Approximate values from a learned model for real and hypothetical materials (not calculations)

Calculations on SiC2N4 (100) on top of Sb2S3 (100) with ML-r2SCAN+rVV10 with HSE06 band edges yield an Ev(film) - Ev(substrate) of -1.41 eV. Calculations on Na2Se (111) on top of TeO3 (01-12) with ML-r2SCAN+rVV10 with HSE06 band edges yield an Ev(film) - Ev(substrate) of 2.30 eV. With ML-r2SCAN+rVV10 with HSE06 band edges, we obtain for Ba2ZrO4 (001) on top of NbRuSb (100) an Ev(film) - Ev(substrate) of -2.38 eV. With ML-r2SCAN+rVV10 with HSE06 band edges, we obtain for Fm-3m GeTe(100) on R-3c LaAlO3(0001), fit 3 an Ev(film) - Ev(substrate) of 3.99 eV. With ML-r2SCAN+rVV10 with HSE06 band edges, we obtain for CaSe (100) on top of La2Si2O7 (011) an Ev(film) - Ev(substrate) of 2.36 eV. Calculations on Y2Ti2O7 (100) on top of PbTe (110) with ML-r2SCAN+rVV10 with HSE06 band edges yield an Ev(film) - Ev(substrate) of -3.07 eV. Calculations on AgAlSe2 (101) on top of MgSe2 (100) with ML-r2SCAN+rVV10 with HSE06 band edges yield an Ev(film) - Ev(substrate) of 0.03 eV. With ML-r2SCAN+rVV10 with HSE06 band edges, we obtain for GeSb2Te4 (0001) on top of PbSe (111) an Ev(film) - Ev(substrate) of -0.37 eV.